A fitted model's guesses for possibly hypothetical materials (not calculations)

ML-HSE06 hybrid DFT run on ZnSi23 in Pm-3n finished: ε_inf = 11.5
ML-r2SCAN meta-GGA run on manganese zinc sulfide MnZnS2 in Pna21 finished: electronic part of the relative permittivity at the r²SCAN level = 5.47